{"compound": "MnInLiO₃", "space_group": "Cmcm", "method": "ML-r2SCAN+U shifted to the HSE06 gap", "Abbe number": 19}
{"compound": "Zn2MoO5", "space_group": "C2/m", "method": "ML-r2SCAN and HSE06", "lattice contribution to the permittivity ε_latt": 6}
{"compound": "Ag4SeO5", "space_group": "C2/c", "method": "ML-r2SCAN shifted to the HSE06 gap", "long-wavelength refractive index": 2.4}
{"compound": "B₁₄H₁₂CuN₄O₄", "space_group": "C2/c", "method": "ML-r2SCAN+rVV10", "separation between the lowest conduction band and the next one of the same spin [eV]": 0.0}
{"compound": "Mg2BeCd7S10", "space_group": "Pbam", "method": "ML-r2SCAN and r2SCAN+rVV10", "optical polarizability [Å³ per formula unit]": 58}
{"compound": "P42/mnm SnO2(100) on P4/nmm WO3(001)", "method": "ML-r2SCAN+rVV10", "interface dipole [eV]": 0.6}
{"compound": "Al₁₂CoGa", "space_group": "Amm2", "method": "ML-r2SCAN meta-GGA", "ρ [g cm⁻³]": 3.5}
{"compound": "Zr2MgS4", "space_group": "I41/amd", "method": "ML-r2SCAN meta-GGA", "net magnetization [μ_B/atom]": 0.00}